Surrogate-model predictions

compound  method  remark  result
CdCN2 (01-12) (R-3m) on Zn3Mo2O9 (001) (P21/m)  ML-predicted r²SCAN+rVV10  -  work per unit area to separate the interface into two free surfaces 0.76 J/m2
Pm-3m CoAl(100) on I-42m Ag2ZnSnS4(103)  ML-predicted r²SCAN+rVV10  this method failed a lab check: work of separation  work per unit area to separate the interface into two free surfaces 3.52 J/m2
Na (110) (Im-3m) on Zr3AlN (021) (Cmcm)  ML-predicted r²SCAN+rVV10  -  work per unit area to separate the interface into two free surfaces 1.25 J/m2
CaAgAs (10-10) (P-62m) on ZrO2 (100) (P42/nmc)  ML-predicted r²SCAN+rVV10  -  work per unit area to separate the interface into two free surfaces 1.26 J/m2
Ca3VN3 (010) (Cmcm) on SrGeTeO6 (0001) (P312)  ML-predicted r²SCAN+rVV10  -  work per unit area to separate the interface into two free surfaces 1.48 J/m2
Hf (10-11) (P63/mmc) on Zr5Si3 (10-10) (P63/mcm)  ML-predicted r²SCAN+rVV10  -  work per unit area to separate the interface into two free surfaces 3.68 J/m2
Fm-3m Ag(100) on Pm-3m FeCo(110)  ML-predicted r²SCAN+rVV10  -  work per unit area to separate the interface into two free surfaces 2.75 J/m2
HoMg (100) (Pm-3m) on ScPtSb (110) (F-43m)  ML-predicted r²SCAN+rVV10  this method failed a lab check: work of separation  work per unit area to separate the interface into two free surfaces 2.44 J/m2
Ti2AlC (0001) (P63/mmc) on RbHoSe2 (0001) (R-3m)  ML-predicted r²SCAN+rVV10  this method failed a lab check: work of separation  work per unit area to separate the interface into two free surfaces 0.36 J/m2
V (110) (Im-3m) on Sr2GeSe4 (100) (Ama2)  ML-predicted r²SCAN+rVV10  this method failed a lab check: work of separation  work per unit area to separate the interface into two free surfaces 2.29 J/m2
MnPt (110) (P4/mmm) on PrPt2 (110) (Fd-3m)  ML-predicted r²SCAN+rVV10  -  work per unit area to separate the interface into two free surfaces 3.21 J/m2
ZrB12 (111) (Fm-3m) on Na2S (111) (Fm-3m)  ML-predicted r²SCAN+rVV10  this method failed a lab check: work of separation  work per unit area to separate the interface into two free surfaces 0.69 J/m2
Be (0001) bonded to monazite-type LaPO4 (010)  ML-predicted r²SCAN+rVV10  this method failed a lab check: a work of adhesion's change between two substrates  reversible work per unit area to separate the interface into two free surfaces 0.51 J/m2
P4/mbm RbAlF4(001) on P2/c InTaO4(010)  ML-predicted r²SCAN+rVV10  -  work per unit area to separate the interface into two free surfaces 0.24 J/m2
ZrGeTe4 (010) (Cmc21) on Mg2Ge (111) (Fm-3m)  ML-predicted r²SCAN+rVV10  -  work per unit area to separate the interface into two free surfaces 0.38 J/m2
Fm-3m TaC(100) on Fd-3m YNi2(100)  ML-predicted r²SCAN+rVV10  -  work per unit area to separate the interface into two free surfaces 2.93 J/m2
P-3m1 Ni2In3(01-11) on Pm-3m PrHg(110)  ML-predicted r²SCAN+rVV10  -  work per unit area to separate the interface into two free surfaces 1.91 J/m2
Pt3Si (110) (C2/m) on LaRh2 (111) (Fd-3m)  ML-predicted r²SCAN+rVV10  -  work per unit area to separate the interface into two free surfaces 3.48 J/m2
TiN (100) (Fm-3m) on Mo2B (211) (I4/mcm)  ML-predicted r²SCAN+rVV10  -  work per unit area to separate the interface into two free surfaces 2.46 J/m2
AlN (10-10) (P63mc) on CaSe (100) (Fm-3m)  ML-predicted r²SCAN+rVV10  -  work per unit area to separate the interface into two free surfaces 0.82 J/m2
CrB4 (100) (Pnnm) on MoN (10-10) (P63mc)  ML-predicted r²SCAN+rVV10  -  work per unit area to separate the interface into two free surfaces 4.85 J/m2
V2GaC (0001) (P63/mmc) on CuAu3 (111) (Pm-3m)  ML-predicted r²SCAN+rVV10  -  work per unit area to separate the interface into two free surfaces 4.46 J/m2
Pd3Sn (111) (Pm-3m) on TiSi2 (010) (Fddd)  ML-predicted r²SCAN+rVV10  -  work per unit area to separate the interface into two free surfaces 3.15 J/m2
Ir (111) (Fm-3m) on CaSnO3 (0001) (R-3)  ML-predicted r²SCAN+rVV10  this method failed a lab check: work of separation  work per unit area to separate the interface into two free surfaces 0.74 J/m2
Ca3SnO (110) (Pm-3m) on CuInSe2 (110) (I-42d)  ML-predicted r²SCAN+rVV10  -  work per unit area to separate the interface into two free surfaces 1.31 J/m2
HoTl (110) (Pm-3m) on Tm (10-10) (P63/mmc)  ML-predicted r²SCAN+rVV10  -  work per unit area to separate the interface into two free surfaces 2.18 J/m2
Cmcm Sr3Sn2O7(100) on Pbcm CaNb2O4(100)  ML-predicted r²SCAN+rVV10  -  work per unit area to separate the interface into two free surfaces 1.04 J/m2
Ti2O (0001) (P-3m1) on MgAg (100) (Pm-3m)  ML-predicted r²SCAN+rVV10  -  work per unit area to separate the interface into two free surfaces 2.88 J/m2
Ta5Ge3 (101) (I4/mcm) on MoO2 (100) (P21/c)  ML-predicted r²SCAN+rVV10  -  work per unit area to separate the interface into two free surfaces 2.58 J/m2
ScAl3 (110) (Pm-3m) on NbN (100) (Fm-3m)  ML-predicted r²SCAN+rVV10  -  work per unit area to separate the interface into two free surfaces 1.92 J/m2
Ta (110) (Im-3m) on RhF3 (10-14) (R-3c)  ML-predicted r²SCAN+rVV10  this method failed a lab check: work of separation  work per unit area to separate the interface into two free surfaces 5.17 J/m2
LiTl (111) (Pm-3m) on NiF2 (101) (P42/mnm)  ML-predicted r²SCAN+rVV10  this method failed a lab check: work of separation  work per unit area to separate the interface into two free surfaces 0.97 J/m2